RbK₂RhH₆ (Fm3̄m, #225) by ML-DFT-r2SCAN → electron band mass 0.7 m_e
Pd3Ir13Ga2 (P-31m), (0001) surface by ML-RPBE → energy of adsorption of OH (GGA-RPBE) 0.7 eV
La₂ScAlO₆ (P2₁/c, #14), zirconium on the scandium site (ZrSc), at the chemical potential limit most favorable to the defect by ML-r2SCAN with HSE06 band edges (remark: further charges may be stable) → defect formation energy at mid-gap -1.0 eV
SrTe₂O₇ (P2/c, #13), oxygen-on-strontium antisite defect (OSr), at the chemical potential limit most favorable to the defect by ML-r2SCAN+rVV10 with HSE06 band edges (remark: further charges may be stable) → defect formation energy at mid-gap 3.9 eV